Formula & Space group & Theory & Remark & Result \\
\hline
Sc$_{11}$V$_2$Ga$_6$Sn$_2$ & Imm2 & ML-r2SCAN meta-GGA & - & Drude plasma energy ħΩ_p 1.33 eV \\
InGaAs (In content 62.5%)/InGaAs (In content 68.75%), (001) orientation, at the in-plane lattice constant of GaSb & - & ML-HSE06 with spin–orbit coupling & this method failed a lab check & valence band lineup (first layer measured from the second layer) 0.02 eV \\